Estimated by a model fitted to DFT

ML-r2SCAN+rVV10 run on P-421m BaTe3(100) on F-43m BP(110) finished: interface separation energy = 0.8 J/m^2
ML-r2SCAN+rVV10 run on orthorhombic BaAg₂(011)/trigonal MgO₂H₂(0001) junction (remark: this method failed a lab check: work of separation) finished: interface separation energy = 0.6 J/m^2
ML-r2SCAN+rVV10 run on cubic TiNiSn(110)/cubic perovskite KMgH₃(110) junction finished: interface separation energy = 1.8 J/m^2
ML-r2SCAN+rVV10 run on hexagonal Zr₅Si₃(101̄0)/cubic YSe(100) junction finished: interface separation energy = 2 J/m^2
ML-r2SCAN+rVV10 run on cubic Ar(100)/cubic Cu₃NbSe₄(100) junction finished: interface separation energy = 0.2 J/m^2
ML-r2SCAN+rVV10 run on tetragonal PdHg(110)/cubic Ca(100) junction finished: interface separation energy = 1.9 J/m^2
ML-r2SCAN+rVV10 run on TaN-terminated Ta₂N(112̄1) (ε-Fe2N type)–Ir(001) interface (remark: this method has passed no lab check, and failed one on pairs that react) finished: work of interfacial separation per unit area = 6 J/m^2
ML-r2SCAN+rVV10 run on P63/mmc Lu(10-10) on R-3m KLaO2(10-14) (remark: this method failed a lab check: work of separation) finished: interface separation energy = 1.1 J/m^2